## C<sub>4</sub>H<sub>5</sub>CdN<sub>2</sub>O<sub>4</sub>P [P2<sub>1</sub>/c, #14]
ML-r2SCAN + SOC results
valence-band spin-splitting coefficient α: 0.000 eV Å